Values estimated by a neural network (not first-principles results).

| Formula | Space group | Method | Distance to the next conduction band [eV] |
|---|---|---|---|
| RuFeHfSi | #216 | ML-DFT (r2SCAN) | 0.03 |
| NaBeInCl4 | P21/m | ML-r²SCAN+rVV10 | 0.21 |
| Zr2Ni2GaSb | I-42d | ML-r²SCAN+rVV10 | 0.01 |
| Cd3Na2Rb4P6Se18 | #25 | ML-r²SCAN+rVV10 | 0.06 |
| InRbBr3 | #147 | ML-r²SCAN+rVV10 | 1.28 |
| Mo3H6N14O2 | P-1 | ML-r²SCAN+rVV10 | 0.06 |
| LiMg2InSb4 | Pc | ML-r²SCAN+rVV10 | 0.05 |
| ordered Hg0.2Zn0.8Te | #156 | ML-r²SCAN+rVV10 | 0.31 |
| Br2Te2S | R-3m | ML-r²SCAN+rVV10 | 0.55 |
| PbNaRbF6 | #163 | ML-DFT (r2SCAN) | 0.25 |
| CsLuZnSe3 | Cmcm | ML-r²SCAN+rVV10 | 0.22 |
| PrSeCl | #193 | ML-r²SCAN+rVV10 | 0.67 |
| C12H12HgI2P2 | #2 | ML-r²SCAN+rVV10 | 0.11 |
| PdRbAsS4 | #140 | ML-r²SCAN+rVV10 | 0.45 |
| Al2GeS | #122 | ML-r²SCAN+rVV10 | 0.09 |
| C22H30MgO10 | #2 | ML-r²SCAN+rVV10 | 0.12 |
| Cd2Tl2TeCl8 | #12 | ML-r²SCAN+rVV10 | 0.38 |
| BiNaGeS4 | #14 | ML-r²SCAN+rVV10 | 0.05 |
| RhIn7GeS8 | #216 | ML-DFT (r2SCAN) | 1.02 |
| PbCa2MgBr8 | #10 | ML-r²SCAN+rVV10 | 0.23 |
| PtC10N2H8I4 | #2 | ML-r²SCAN+rVV10 | 0.68 |
| YI2 | P21/m | ML-r²SCAN+rVV10 | 0.13 |
| Bi4PbS7 | #8 | ML-r²SCAN+rVV10 | 0.41 |
| OsAgSrF7 | #2 | ML-r²SCAN+rVV10 | 0.05 |
| CeSrNa2F8 | #119 | ML-DFT (r2SCAN) | 0.04 |
| orthorhombic Zr2WO12P2 | - | ML-DFT (r2SCAN) | 0.00 |
| Cs2MgEuCl6 | Fm-3m | ML-r²SCAN+rVV10 | 0.42 |
| Sb2O5 | #12 | ML-DFT (r2SCAN) | 3.67 |
| C20H19Br | Pc | ML-r²SCAN+rVV10 | 0.01 |
| NaNi2KF6 | #148 | ML-DFT (r2SCAN) | 0.08 |
| SrAgBi9Sb4Se21 | P4nc | ML-r²SCAN+rVV10 | 0.06 |
| Ga3In2Nd3O12 | #15 | ML-DFT (r2SCAN) | 1.39 |